Surrogate-model predictions

At the ML-predicted HSE06 level, Li_{Al}–Ag_{Al} in AlN (remark: shallow levels aren't counted) shows a (2-/3-) CTL above the VBM of 2.38 eV.
According to estimated HSE06, O_{i}–Ta_{Zr} in ordered Hf0.5Zr0.5O2 (Pc) (alloy with ordered site occupancy) (remark: shallow levels aren't counted) has a (3+/+) CTL above the VBM of 0.75 eV.
According to estimated HSE06, C on N's site next to Hf on Ga's site in wurtzite GaN (P63mc) (remark: shallow levels aren't counted) has a (+/0) CTL above the VBM of 0.32 eV.
At the ML-estimated HSE06 level, Mn_{i}–Nb_{Hf} in o-HfO2 (Pca2_1) (remark: shallow levels aren't counted) shows a (4-/6-) CTL above the VBM of 5.96 eV.
According to surrogate HSE06, Sb_{Ge}–O_{Ge} in Ge (remark: shallow levels aren't counted) has a (+/-) CTL above the VBM of 0.51 eV.
According to ML-estimated HSE06, a complex of an interstitial vanadium atom and substitutional fluorine on the phosphorus site in InP (remark: shallow levels aren't counted) has a (2+/+) CTL above the VBM of 0.51 eV.
According to ML-predicted HSE06, Ge on C's site next to a vacancy of Si in 3C-SiC (F-43m) (remark: shallow levels aren't counted) has a (+/0) CTL above the VBM of 0.67 eV.
At the ML-HSE06 level, Na_{In}–Al_{In} in bixbyite In2O3 (remark: shallow levels aren't counted) shows a (+/0) CTL above the VBM of 0.62 eV.
According to estimated HSE06, Cr_{i}–Ag_{Cu} in cuprite Cu2O (remark: shallow levels aren't counted) has a (2+/+) CTL above the VBM of 0.66 eV.
At the ML-estimated HSE06 level, Sb_{Ti}–Mg_{Ti} in rutile (TiO2) (remark: shallow levels aren't counted) shows a (+/-) CTL above the VBM of 0.42 eV.
At the estimated HSE06 level, Ag on Si's site next to Au on Si's site in diamond cubic Si (Fd-3m) (remark: shallow levels aren't counted) shows a (-/2-) CTL above the VBM of 1.05 eV.
At the surrogate HSE06 level, B on Si's site next to Sr on Si's site in HfSiO4 (I41/amd) (remark: shallow levels aren't counted) shows a (+/0) CTL above the VBM of 1.02 eV.
According to ML-predicted HSE06, Ni_{i}–In_{Y} in bixbyite Y2O3 (remark: shallow levels aren't counted) has a (+/0) CTL above the VBM of 3.1 eV.
At the ML-estimated HSE06 level, In_{Zr}–C_{Zr} in monoclinic ZrO2 (P2_1/c) (remark: shallow levels aren't counted) shows a (3-/5-) CTL above the VBM of 4.94 eV.
At the ML-predicted HSE06 level, Mn_{i}–C_{O} in ZnO (remark: shallow levels aren't counted) shows a (2+/+) CTL above the VBM of 1.46 eV.
At the ML-estimated HSE06 level, Zn on Si's site next to a vacancy of O in α-quartz SiO2 (P3221) (remark: shallow levels aren't counted) shows a (2+/+) CTL above the VBM of 0.19 eV.
At the ML-predicted HSE06 level, Mn_{i}–Ca_{W} in 2H-WSe2 (P6_3/mmc) (remark: shallow levels aren't counted) shows a (0/-) CTL above the VBM of 1.28 eV.
According to estimated HSE06, I on Ge's site next to interstitial vanadium (V, which isn't a vacancy) in zinc-blende SiGe (F-43m) (an ordered alloy) (remark: shallow levels aren't counted) has a (3+/2+) CTL above the VBM of 0.07 eV.
According to ML-estimated HSE06, La_{i}–Cl_{i} in hexagonal La2O3 (P-3m1) (remark: shallow levels aren't counted) has a (4+/3+) CTL above the VBM of 2.17 eV.
According to estimated HSE06, As on O's site next to Ga on Si's site in ZrSiO4 (I41/amd) (remark: shallow levels aren't counted) has a (0/-) CTL above the VBM of 3.18 eV.
At the ML-HSE06 level, Fe_{Al}–B_{Al} in α-Al2O3 (remark: shallow levels aren't counted) shows a (-/2-) CTL above the VBM of 7.23 eV.
At the ML-HSE06 level, Ti_{Ce}–Li_{Ce} in ceria (CeO2) (remark: shallow levels aren't counted) shows a (-/3-) CTL above the VBM of 1.57 eV.
At the ML-estimated HSE06 level, V_{Ga}–C_{O} in beta-Ga2O3 (C2/m) (remark: shallow levels aren't counted) shows a (4+/3+) CTL above the VBM of 1.6 eV.
According to ML-HSE06, Be_{i}–Te_{F} in cubic CaF2 (remark: shallow levels aren't counted) has a (2+/+) CTL above the VBM of 2.99 eV.